ML-r2SCAN+rVV10 gives the Cu (001)/fluorite-structured CeO2 (110) interface (remark: this method failed a lab check) an ideal work of separation of 1.40 J/m².
ML-r2SCAN+rVV10 predicts that the W (110)/scheelite-structured SrMoO4 (001) interface (remark: this method failed a lab check) has an ideal work of separation of 1.58 J/m².